Machine-learning estimates, not calculations

A vacancy on the Hf sublattice immediately neighbouring a single Re atom replacing Hf in monoclinic HfO2 was studied in estimated HSE06 (remark: shallow levels aren't counted), where its (-1/-2) level measured from the valence band maximum equals 2.98 eV.
Cd substituting for La next to one S atom in place of a host O atom in hexagonal La2O3 [P-3m1] was studied in ML-HSE06 (remark: shallow levels aren't counted), where its E(+7/+5) − E_VBM equals 0.52 eV.